orthorhombic Ca3La4O9 (P212121, orthorhombic) was studied in ML-r2SCAN, where its electronic part of the relative permittivity (εel) equals 4.06.

CuZnAuSnS4 (I-4) was studied in ML-r2SCAN, where its electronic contribution to the dielectric constant from r2SCAN equals 10.2.

monoclinic As2Se3O11 (Pc, monoclinic) was studied in ML-r²SCAN and r²SCAN+rVV10, where its electronic part of the relative permittivity (εel) equals 3.50.

Within ML-HSE06, V2Fe6CuO15 (P-1) is found to have an electronic part of the relative permittivity (εel) of 4.99.

cubic Ga8As7P (F-43m, cubic) was studied in ML-r2SCAN, where its electronic contribution to the dielectric constant from r2SCAN equals 11.3.

rhombohedral Ba3Rh4O9 (R-3m, rhombohedral) was studied in ML-r²SCAN0, where its electronic part of the relative permittivity (εel) equals 5.32.

orthorhombic CaEr2Te4 (Pnma, orthorhombic) was studied in ML-r2SCAN, where its electronic part of the relative permittivity (εel) equals 7.73.

monoclinic CaLa2Te4 (P2/m, monoclinic) was studied in ML-r2SCAN, where its electronic contribution to the dielectric constant from r2SCAN equals 6.98.

monoclinic K2CeYS4 (P2/m, monoclinic) was studied in ML-r²SCAN and r²SCAN+rVV10, where its electronic part of the relative permittivity (εel) equals 4.41.

triclinic Cs2Al2ZrMo6O24 (P-1, triclinic) was studied in ML-HSE06, on the structure from r²SCAN+U, where its electronic part of the relative permittivity (εel) equals 2.97.

orthorhombic Cs2NaTiF6 (Immm, orthorhombic) was studied in ML-HSE06, where its electronic part of the relative permittivity (εel) equals 2.22.

Within ML-HSE06, YScO2(O2) (P2/m) is found to have an electronic part of the relative permittivity (εel) of 3.77.

monoclinic BaSnSb2S6 (P21/c, monoclinic) was studied in ML-r2SCAN, where its electronic contribution to the dielectric constant from r2SCAN equals 7.56.

tetragonal LiGaV4O8 (I-4, tetragonal) was studied in ML-r²SCAN+U and HSE06, where its electronic part of the relative permittivity (εel) equals 4.52.

Within ML-r2SCAN, hexagonal perovskite Ba5Ta4O15 is found to have an electronic contribution to the dielectric constant from r2SCAN of 4.38.

C6H5Cu2N5 (P21/c) was studied in ML-r2SCAN, where its electronic contribution to the dielectric constant from r2SCAN equals 3.56.

triclinic Sr3Ru2O9 (P-1, triclinic) was studied in ML-r²SCAN and HSE06, where its electronic part of the relative permittivity (εel) equals 4.47.

triclinic La4Co3CrO12 (P-1, triclinic) was studied in ML-r²SCAN+U and HSE06, where its electronic part of the relative permittivity (εel) equals 5.62.

tetragonal ZnBe(CN2)2 (I-42d, tetragonal) was studied in ML-r2SCAN, where its electronic contribution to the dielectric constant from r2SCAN equals 3.47.

Tm2O3 (R-3c) was studied in ML-HSE06, where its electronic part of the relative permittivity (εel) equals 3.65.

Within ML-PBEsol+U, LaInMo2O8 (P-3m1) is found to have an electronic part of the relative permittivity (εel) of 3.43.

Within ML-r²SCAN and r²SCAN+rVV10, tetragonal CsNa4Au3SeS3 (P4/nmm, tetragonal) is found to have an electronic part of the relative permittivity (εel) of 4.46.

Cr15Ta16MoO88 (R3m) was studied in ML-HSE06, where its electronic part of the relative permittivity (εel) equals 3.92.

rhombohedral Sr3Rh2O6 (R-3c, rhombohedral) was studied in ML-HSE06, where its electronic part of the relative permittivity (εel) equals 4.99.